# Estimates from a network trained on simulations for possibly hypothetical materials (not calculations)

[ML-r2SCAN with HSE06 band edges] ZrRu on N-terminated diamond(001) (remark: this method failed a lab check): n-type Schottky barrier = 3.46 eV
[ML-r2SCAN with HSE06 band edges] TiSi/AlN(0001) stack (remark: this method failed a lab check): n-type Schottky barrier = 2.52 eV
[ML-r2SCAN with HSE06 band edges] ScPd/AlGaN2(000-1) stack (remark: this method failed a lab check): n-type Schottky barrier = 1.52 eV
[ML-r2SCAN with HSE06 band edges] Lu5Si3/AlGaAs2(001) stack (remark: this method failed a lab check): n-type Schottky barrier = 0.56 eV